compound & space group & system & functional & remark & result \\
\hline
SrCu6As2 & P4/mmm & - & ML-r2SCAN meta-GGA & - & elastic shear modulus 28.7 GPa \\
BiCaO₂Br & Cmcm, no. 63 & - & ML-DD-r²SCANH with spin-orbit coupling & - & predicted band-gap energy 5.01 eV \\
AsO₂F & Cc, no. 9 & - & ML-HSE06 hybrid DFT & - & predicted band-gap energy 3.79 eV \\
La2Ti4Co3Ir & P6/mmm & - & ML-r2SCAN meta-GGA & - & average linear thermal expansivity at T = 300 K 8.9 ×10⁻⁶ K⁻¹ \\
SrGeTe2 & Pmn21 & - & ML-r²SCAN and r²SCAN+rVV10 & - & high-frequency dielectric constant ε∞ 11.4 \\
Sm₃AgSiS₇ & Ama2, no. 40 & - & ML-r2SCAN meta-GGA & - & high-frequency dielectric constant ε∞ 6.63 \\
(0001) PtAgLa₃K surface & P-3m1, no. 164 & - & ML-r2SCAN meta-GGA & - & work function Φ 2.27 eV \\
(101) ZnMnP surface & Pnma, no. 62 & - & ML-r2SCAN meta-GGA & - & γ_surf 0.81 J/m² \\
V3W5 & Im-3m & - & ML-r2SCAN meta-GGA & - & plasma energy 7.08 eV \\
Os4ZnAl6Ca & P2 & (100) surface & ML-r2SCAN meta-GGA & - & γ_surf 1.76 J/m² \\
C₁₂At₁₀BrFN₂O₂ & P-1, no. 2 & - & ML-r²SCAN+rVV10 & - & electron band mass 2.11 m0 \\
ScRuIn & P-62m & (30-32) surface & ML-r2SCAN meta-GGA & - & work function Φ 3.91 eV \\
ZnCu₂SiSe₂S₂ & Fmm2, no. 42 & calculated at 300 K & ML-r2SCAN meta-GGA & - & isotopically pure lattice thermal conductivity 6.1 W m⁻¹ K⁻¹ \\
Ga₃Ca₂ & Fdd2, no. 43 & - & ML-r2SCAN meta-GGA & - & plasma energy 3.14 eV \\
interface between Hf₂Au and 6H-SiC(000-1) & - & - & ML-r²SCAN with HSE06 band edges & this method failed a lab check & electron injection barrier 0.80 eV \\
interface between LaCu₂ and c-BN(001) & - & - & ML-r²SCAN with HSE06 band edges & this method failed a lab check & electron injection barrier 3.59 eV \\
VSe₂/ML BiOBr contact & - & - & ML-r²SCAN+rVV10 & - & unrelaxed work of adhesion 0.24 J/m² \\
Mn3Sn(PN4)6 & P1 & - & ML-r²SCAN+U & - & electron band mass 6.1 m0 \\
La₂BaO₄ & Pnma, no. 62 & - & ML-HSE06 hybrid DFT & - & predicted band-gap energy 4.55 eV \\
Se₅₅As₂₇Pb₁₀Sn₈ glass & - & - & ML-r²SCAN+rVV10 & a learned potential made the glass & formation energy per atom (E_form) -0.16 eV atom⁻¹ \\
Sr₀.₅Pb₀.₅Ti₀.₂₅Ge₀.₇₅O₃/LaGa₀.₅Y₀.₅O₃ interface, (001) orientation, at the in-plane lattice constant of YInO₃ & - & - & an ML model of a dielectric-dependent hybrid + SOC & this method failed a lab check & conduction band discontinuity ΔEc (positive if higher in LaGa₀.₅Y₀.₅O₃) 2.98 eV \\
rhodium & Fm-3m, no. 225 & single zinc impurity atom & ML-r2SCAN meta-GGA & - & dissolution energy from the elemental solute -0.59 eV \\
MnGdRbSe₃ & Cmcm, no. 63 & - & ML-HSE06 hybrid DFT & - & high-frequency dielectric constant ε∞ 4.89 \\
Pt₃Sc₄Ge & R-3m, no. 166 & - & ML-r2SCAN meta-GGA & - & unscreened plasma frequency ωp from the r²SCAN functional 4.47 eV \\
amorphous Mg36Al33Si26Ti5 oxide & - & - & ML-r2SCAN meta-GGA & a learned potential made the glass & predicted E_gap (incl. tail states) 3.60 eV \\
AgAlO2 & Pna21 & Si on Al's site & ML-HSE06 hybrid DFT & further charges may be stable & acceptor ionization energy (0/-1) 2.88 eV \\
Ta₂O₅–B₂O₃–P₂O₅ glass (59 mol% Ta₂O₅, 26 mol% B₂O₃, 15 mol% P₂O₅) & - & - & ML-r²SCAN+rVV10 & a learned potential made the glass & formation energy per atom (E_form) -2.80 eV atom⁻¹ \\
Zn₂Al₄ScYC₂O₇ & R3, no. 146 & - & ML-HSE06 hybrid DFT & - & predicted band-gap energy 3.36 eV \\
K8La3Y4ScS16 & P2/m & - & ML-r²SCAN+rVV10 & - & mh* 1.22 m0 \\
Ta₂Se₃(10-1) (P2₁/m) deposited on Sn(110) (I4₁/amd) & - & - & ML-r²SCAN+rVV10 & this method failed a lab check & work of separation W_sep 0.53 J/m² \\
Sb₄₁Se₃₃Ge₂₆ glass & - & - & ML-r2SCAN meta-GGA & a learned potential made the glass & static relative permittivity 30.1 \\
Ag(111) (Fm-3m) deposited on GaSb(110) (F-43m) & - & - & ML-r²SCAN+rVV10 & this method failed a lab check & work of separation W_sep 1.18 J/m² \\